Surrogate-model predictions

TaNi3(010)/YNi2(111) stack
functional: ML-predicted r²SCAN+rVV10
work per unit area to separate the interface into two free surfaces: 4.41 J/m^2

β-Co(100)/ScRh3(110) stack
functional: ML-predicted r²SCAN+rVV10
work per unit area to separate the interface into two free surfaces: 3.83 J/m^2